| formula | symmetry | theory | electrical resistivity at 300 K [μΩ cm] |
|---|---|---|---|
| tetragonal La3Sc2 intermetallic | #127 | ML-PBEsol + spin-orbit coupling | 147 |
| orthorhombic Sc3GaC3 (scandium gallium carbide) | #51 | ML-r2SCAN | 27.7 |